Estimates, from a fitted model

compound | ML-estimated elastic constant C12 [GPa]
hexagonal Nb0.6096Sc0.1524B2 (niobium scandium boride) (P6/mmm, no. 191): 92
Sr3Y4H6O12: 56
Mn2.43Fe0.47Ca0.12Al1.188In0.792Si3O12: 109
Nd4Ti3O12 (neodymium titanium oxide): 129
CoCl (cobalt chloride): 28.8